Sc3Fe2PdF15 (Cc), (11-1) surface
functional: ML-DFT-r2SCAN
ionisation energy: 6.12 eV

KZr2Ni2Bi3 (P3m1)
functional: ML-r2SCAN+rVV10
remark: without LO-TO splitting
highest-frequency Γ mode without LO–TO splitting: 221 1/cm